ScNbN2 (No. 166), (10-14) surface plane
functional: ML-RPBE
adsorption energy of O by RPBE: -0.7 eV

Y2Sc2SnMnO (No. 147), (01-11) surface plane
functional: ML-RPBE
adsorption energy of N by RPBE: -2.2 eV

NiMoO4 (No. 63), (100) surface plane
functional: ML-r²SCAN
adsorption energy of OH by r2SCAN: 1.8 eV

AuSnSe2 (No. 11), (010) surface plane
functional: ML-RPBE
adsorption energy of O by RPBE: 1.6 eV